lanthanum aluminum selenide (La2AlSe5) (space group C2/m, monoclinic), La_Al–Al_La double antisite, charge: 0 / ML-r²SCAN+rVV10 / site-exchange energy for two neighboring atoms 2.23 eV
stack with a mixed oxide of terbium (75%) and boron (25%) between amorphous SiO2 and amorphous HfO2 / ML-DFT (r2SCAN) (remark: a learned potential made the glass; this method failed a lab check; the HfO2 is largely crystalline) / ΔVT -0.330 V
Al3Mo on an a-Al2O3 substrate, with 2 O/nm² at the interface / ML-DFT (r2SCAN) (remark: a learned potential made the glass; this method failed a lab check) / effective work function (EWF) 3.83 eV
rhombohedral NaInS2 (10-14)/tetragonal HfO2 (101) junction / ML-r²SCAN+rVV10 (remark: this method failed a lab check) / interfacial work of separation 0.76 J m⁻²
Ba4B2S6O25 (space group P-3, trigonal) / ML-DFT (r2SCAN) / modulus of elasticity in shear 25.8 GPa
Al (111) on Li2O (110) / ML-r²SCAN+rVV10 with HSE06 band edges / n-SBH 2.56 eV
ordered TlGeMo2.5W1.5O11 (space group C2/m, monoclinic) / ML-r²SCAN+U and HSE06 / high-frequency dielectric constant ε∞ 5.43
Hf (space group P63/mmc), dilute Y solute / ML-DFT (r2SCAN) / solution energy referenced to the solute's elemental chemical potential 0.64 eV
arsenopyrite FeAsS(10-2) surface, from the bulk band edges / ML-DFT (r2SCAN) / valence band maximum below the vacuum level 5.23 eV
Sb16Se3 (space group P-3m1, trigonal) / ML-r²SCAN+rVV10 / modulus of elasticity in shear 23.2 GPa
largely disordered TiTl on amorphous HfSiO4 / ML-DFT (r2SCAN) (remark: a learned potential made the glass; this method failed a lab check) / effective work function (EWF) 4.01 eV
Sc-Au-Zn compound Sc4Au3Zn (space group R-3m, rhombohedral), (0001)-oriented surface / ML-DFT (r2SCAN) / work function φ 3.24 eV
Al4CuAs3TeSe (space group Imm2, orthorhombic) / ML-DFT (r2SCAN) / modulus of elasticity in shear 37.0 GPa
KMnAlO4 (space group P212121) / ML-r²SCAN+U / ΔEf -2.46 eV/atom
non-crystalline Hf0.58Lu0.22Zr0.2O0.756N0.756 / ML-r²SCAN+rVV10 (remark: a learned potential made the glass) / Young's modulus of elasticity 149 GPa
ordered Ba0.25Sr0.75Ga2O4(110) surface (space group P-1, triclinic), from the bulk band edges / ML-DFT (r2SCAN) / valence band maximum below the vacuum level 6.30 eV